Values estimated by a neural network for materials that may not exist (not calculations):

With ML-r2SCAN with HSE06 band edges, we obtain for Ti on Nb's site in Ca4Nb2O9 (P21/c) (in the growth that favours it most) (remark: further charges may be stable) a formation energy with Fermi level in mid gap of -0.26 eV. With ML-r2SCAN, we obtain for MgCu2Ag (Pmmn) a shear modulus of 33.2 GPa. With ML-r2SCAN, we obtain for ScCo on 6H-SiC(000-1) an interface energy of 1.53 J/m². Calculations on a C dopant on a P site (CP) in monoclinic Sr3P14 (P21/c) with ML-HSE06 (remark: further charges may be stable) yield a transition level above valence band (0/-1) of 0.77 eV.